Properties predicted by machine learning (not simulated directly)

| compound | space group | system | theory | remark | result |
|---|---|---|---|---|---|
| YB2 on H-terminated diamond(110) | - | - | ML-DFT-r2SCAN | - | specific interface energy γi 0.92 J m⁻² |
| (11-20)-oriented rhombohedral La12RuPd6 surface | No. 148 | - | an ML model of the study of adsorption in HSE06 (starting from r2SCAN's structures) | - | E_ads(H) from HSE06 -0.89 eV |
| two-layer LiClO2 | - | - | ML-r2SCAN+rVV10 | this method failed a lab check | separation energy per unit area 0.285 J m⁻² |
| orthorhombic Nd2SnAs | No. 63 | - | ML-r2SCAN+rVV10 | - | plasma frequency 2.64 eV |
| β-ScInO3/β-Al1.5Ga0.5O3 interface on β-Ga2O3(010) | - | - | an ML model of a dielectric-dependent hybrid+SOC | this method failed a lab check | ΔEv (first layer relative to the second layer) 0.43 eV |
| rhombohedral Li2Sn2Te3 | No. 166 | H interstitial (H_i) | an ML model of the study of a defect (r2SCAN, against HSE06's band edges) | further charges may be stable | defect formation energy at mid-gap under the most favorable growth conditions 1.55 eV |
| AlPSe | Pca21 | Se vacancy | ML-DFT-HSE06 | further charges may be stable | transition level ε(0/1+) measured from the VBM 0.63 eV |
| cubic Y3Ta7Ga7C21N2 | No. 221 | - | ML-r2SCAN+rVV10 | - | bulk modulus K 237 GPa |
| amorphous Ge0.43Si0.09Sb0.03Te0.1Se0.35 | - | - | an ML model of a learned potential | - | dens. 4.56 g/cm3 |
| monoclinic HgNbO3F | No. 12 | - | ML-DFT-r2SCAN | without LO-TO splitting | highest optical phonon frequency at Γ 900 cm⁻¹ |
| trigonal MnSSe | No. 156 | - | ML-r2SCAN+rVV10 | - | plasma frequency 1.40 eV |
| RbNaLi6Se4 | C2/m | - | ML-r2SCAN+rVV10 | without LO-TO splitting | highest optical phonon frequency at Γ 415 cm⁻¹ |
| rhombohedral Sr3SnN3 | No. 148 | neutral N vacancy (VN), at the N-rich extreme | ML-DFT-r2SCAN | - | E_f 1.32 eV |
| monoclinic TiCoZnSb2 | No. 8 | Sb–Zn exchange defect, charge: 0 | ML-DFT-r2SCAN | - | ΔE for site exchange of a nearby atom pair 1.41 eV |
| β-LaS2 | - | Br dopant on a S site (BrS) | ML-DFT-HSE06 | further charges may be stable | transition level ε(0/1+) measured from the VBM 1.30 eV |
| rhombohedral Ir5Ti19 | No. 166 | - | ML-DFT-r2SCAN | - | bulk modulus K 160 GPa |
| Sn(100) on LiNbO3(11−20) (lithium niobate structure) | - | - | ML-r2SCAN+rVV10 with HSE06 band edges | - | barrier height ΦBn 0.65 eV |
| monoclinic SrGeS2 | No. 6 | - | ML-r2SCAN+rVV10 | without LO-TO splitting | highest optical phonon frequency at Γ 336 cm⁻¹ |
| (10-11)-oriented rhombohedral Ti13Fe8Ga9 surface | No. 160 | - | ML-DFT-r2SCAN | - | surface formation energy 1.98 J m⁻² |
| amorphous Sn0.59Ga0.21W0.2O2.095 | - | - | ML-DFT-r2SCAN | a learned potential made the glass | εs 13.5 |
| I4/mmm Bi2O2Te(101) on Fm-3m Mg2Si(111) | - | - | ML-r2SCAN+rVV10 with HSE06 band edges | - | ΔEv (film relative to the substrate) -0.71 eV |
| orthorhombic Y9ZrGaC | No. 63 | - | ML-DFT-r2SCAN | - | bulk modulus K 50.7 GPa |
| cubic La3Na3Bi4 | No. 220 | temperature: 300 | ML-DFT-r2SCAN | - | isotropic average of the lattice thermal conductivity tensor at 300 K without isotopic disorder (phonon Boltzmann equation, r2SCAN meta-GGA) 1.51 W/(m K) |
| film of largely disordered AlIr on ZrO2 | - | - | ML-DFT-r2SCAN | a learned potential made the glass; this method failed a lab check | effective workfunction Φ_eff 4.07 eV |
| orthorhombic Sc2YTe | No. 63 | - | ML-r2SCAN+rVV10, quasi-harmonic to first order | - | mean linear thermal expansion coefficient at 300 K from r2SCAN 11.3 ppm/K |
| 1L PtTe2/Pd(111) interface | - | - | ML-r2SCAN+rVV10 | - | unrelaxed W_sep 1.93 J m⁻² |
| amorphous In0.16Te0.1Se0.48S0.26 | - | - | ML-r2SCAN+rVV10 | a learned potential made the glass | energy of formation -0.17 eV per atom |
| triclinic C17H18ClNO | No. 2 | - | ML-DFT-HSE06 | - | estimated Eg 3.94 eV |
| amorphous In0.06Si0.24S0.7 | - | - | ML-DFT-r2SCAN | a learned potential made the glass | εs 5.79 |
| Ta2O5(100)–Au(111) interface | - | - | ML-r2SCAN+rVV10 | this method failed a lab check | interface separation energy 0.58 J m⁻² |
| VRh in contact with Cd2SeTe(001) | - | - | ML-r2SCAN with HSE06 band edges | this method failed a lab check | barrier height ΦBn 0.12 eV |
| Y4In2SeS7 | C2 | - | ML-r2SCAN+rVV10 | - | enthalpy of formation -1.86 eV per atom |